Estimated by a model fitted to DFT

Calculations on a film of P6/mmm VB2(10-11) on P63/mmc Ti(0001) with estimated r2SCAN+rVV10 yield a work of separation of 5.22 J/m².

With estimated r2SCAN+rVV10, we obtain for a film of Fm-3m Mg2Sn(110) on P-3m1 CaZn2As2(10-11) a work of separation of 0.61 J/m².

Calculations on a film of P63/mmc Ti(10-10) on Pnma BaCl2(100) with estimated r2SCAN+rVV10 (remark: this method failed a lab check: work of separation) yield a work of separation of 1.08 J/m².

With estimated r2SCAN+rVV10, we obtain for Sr(111) on Al2O3(100) (β-gallia structure) (remark: this method failed a lab check: a work of adhesion's change between two substrates) a work of separation of 0.42 J/m².

Calculations on a film of I4/mcm Fe2B(001) on P6/mmm YB2(10-11) with estimated r2SCAN+rVV10 yield a work of separation of 3.66 J/m².

With estimated r2SCAN+rVV10, we obtain for a film of P31c Si3N4(10-10) on P-4m2 AlGaAs2(100) [zincblende (110)] a work of separation of 2.18 J/m².

With estimated r2SCAN+rVV10, we obtain for Ibam Ti6Ge5(010) on Fd-3m LuRh2(100) a work of separation of 3.89 J/m².

Calculations on a film of R-3 ZnSnF6(01-12) on P-3m1 HfSe2(0001) with estimated r2SCAN+rVV10 yield a work of separation of 0.15 J/m².

With estimated r2SCAN+rVV10, we obtain for Fd-3m YNi2(110) on Pm-3n Nb3Au(110) a work of separation of 4.65 J/m².

Calculations on a film of Fm-3m HfB12(100) on P63/m Nb3Te4(10-10) with estimated r2SCAN+rVV10 yield a work of separation of 1.73 J/m².

With estimated r2SCAN+rVV10, we obtain for a film of P-6m2 TaN(10-10) on F-43m ZnS(100) (remark: this method failed a lab check: work of separation) a work of separation of 0.57 J/m².

With estimated r2SCAN+rVV10, we obtain for a film of Pnma Sb2Se3(101) on R-3m KHoS2(10-14) a work of separation of 0.35 J/m².

Calculations on a film of Fm-3m ThSe(100) on Pm-3n V3Ge(100) with estimated r2SCAN+rVV10 yield a work of separation of 2.14 J/m².

With estimated r2SCAN+rVV10, we obtain for a film of Pnma BaCl2(100) on P42/mnm Bi2MgO6(100) a work of separation of 0.8 J/m².

Calculations on the Ce(001)/Al2SiO5(001) interface with estimated r2SCAN+rVV10 (remark: this method failed a lab check: a work of adhesion's change between two substrates) yield a work of separation of 2.06 J/m².

With estimated r2SCAN+rVV10, we obtain for a film of Fm-3m Au(100) on Pna21 BiInO3(100) (remark: this method failed a lab check: work of separation) a work of separation of 0.95 J/m².